Estimates for ideal, clean interfaces

According to ML-estimated r2SCAN+rVV10, the interface between La (001) and TaSi2 (0001) (C40 structure) (remark: this method has passed no lab check, and failed one on pairs that react) has a work of separation of 2.82 J/m2. According to ML-estimated r2SCAN+rVV10, HfPdSn (110) with a Zn2SnO4 (100) [spinel (110)] overlayer has a work of separation of 2.62 J/m2. At the ML-estimated r2SCAN+rVV10 level, KTaO3 (110) with a Cu3TaTe4 (100) overlayer shows a work of separation of 0.66 J/m2. At the ML-estimated r2SCAN+rVV10 level, the interface between Cr (110) and Ti-terminated Ti2GaC (0001) (211 MAX structure) (remark: this method has passed no lab check, and failed one on pairs that react) shows a work of separation of 4.42 J/m2. At the ML-estimated r2SCAN+rVV10 level, YbSi2 (11-21) with a RhSi (110) overlayer shows a work of separation of 2.43 J/m2. At the ML-estimated r2SCAN+rVV10 level, CsF (100) with a Cr2AlC (10-10) overlayer (remark: this method failed a lab check: work of separation) shows a work of separation of 0.51 J/m2. At the ML-estimated r2SCAN+rVV10 level, Cmcm TiSi2(021) on P6422 TaSi2(10-11) shows a work of separation of 3.03 J/m2. According to ML-estimated r2SCAN+rVV10, Rh2P (100) with a Ni3Sn4 (100) overlayer has a work of separation of 3.81 J/m2.